Learned estimates of DFT results for possibly hypothetical materials (not calculations).

Within ML-r²SCAN, ScMo2 [Fd-3m] is found to have a volume of 18.0 Å³/atom.
Within ML-r²SCAN, Au2GeO3 [P212121] is found to have a volume of 15.8 Å³/atom.
monoclinic CuAgF4 [P21/c, monoclinic] was studied in ML-r2SCAN+U, where its volume equals 13.0 Å³/atom.
Within ML-r2SCAN+U, monoclinic BaCa7Mn3Sn5O24 [Cm, monoclinic] is found to have a volume of 12.0 Å³/atom.